Estimates, from a fitted model

# ML-estimated refraction index; ML-estimated bandgap [eV]
Y$_{0.15}$Tm$_{0.85}$I$_3$, 2.1 3.49
BaSm$_2$MnO$_5$, 2.1 2.52
Ba$_2$Bi$_2$O$_2$S$_3$, 2.9 1.75
Cs$_2$CuInF$_7$, 1.5 3.60
NaS2ClO4F2 (space group P21/c), 1.5 5.09
Mg$_2$Cu$_2$F$_6$O, 1.5 3.92
Cs4Cd2PbBr10, 1.8 3.35
BaSm$_2$O$_4$ (space group I4/mmm), 2.0 4.72